ML estimates for real and hypothetical materials

CaPtRhZn2 (space group I-4m2, tetragonal)
functional: ML-r²SCAN
predicted band gap: 0.00 eV